Surrogate-model predictions

Compound	Symmetry	System	Method	Remark	Result
bixbyite In2O3	Ia-3	boron replacing an indium atom next to substitutional magnesium on the indium sublattice	estimated HSE06	shallow levels aren't counted	CBM-referenced depth of ε(+1/0) 1.93 eV
α-quartz SiO2	P3221	Ba atom occupying a Si site next to C on the O site	ML-estimated HSE06	shallow levels aren't counted	depth of the -1/-2 level below the CBM 1.87 eV
4H-SiC	P63mc	Co at a site normally held by C and an empty Si lattice site side by side	surrogate HSE06	shallow levels aren't counted	E_C − ε(+1/0) 2.06 eV
zircon (ZrSiO4)	-	substitutional B on the Zr site paired with O occupying one Zr site at nearest-neighbour distance	ML-HSE06	shallow levels aren't counted	transition level below conduction band (-2/-3) 2.44 eV
diamond (C)	-	1NN complex of one Cr atom in an interstitial position with Na occupying one C site	ML-HSE06	shallow levels aren't counted	0/-1 thermodynamic level below the CBM 2.54 eV
wurtzite GaN	P63mc	extra, interstitial N atom beside a Ca atom occupying a Ga site	ML-HSE06	shallow levels aren't counted	ε(+2/+1) measured down from the conduction band edge 2.33 eV
HfZrO4	Pc	Li on Hf's site next to Ti on Zr's site, an ordered alloy	ML-estimated HSE06	shallow levels aren't counted	energy of the -3/-4 transition below the conduction band bottom 1.18 eV
rock-salt MgO	-	Ba_Mg-Li_i pair	estimated HSE06	shallow levels aren't counted	CBM-referenced depth of ε(+1/-1) 0.05 eV
β-Si3N4	P63/m	Ge occupying one Si site and an extra Li atom between lattice sites side by side	surrogate HSE06	shallow levels aren't counted	distance of the -1/-3 level below the conduction band 0.1 eV
cubic BN	-	Al-on-B substitution paired with a single S atom replacing N at nearest-neighbour distance	ML-estimated HSE06	shallow levels aren't counted	E_C − ε(+1/-1) 0 eV
bulk 2H-WS2	-	La_W substitutional defect immediately neighbouring a single Re atom replacing W	ML-estimated HSE06	shallow levels aren't counted	depth of the 0/-1 level below the CBM 1.02 eV
wurtzite AlN	-	Hf on Al's site next to interstitial Na	ML-HSE06	shallow levels aren't counted	CBM-referenced depth of ε(0/-1) 0.27 eV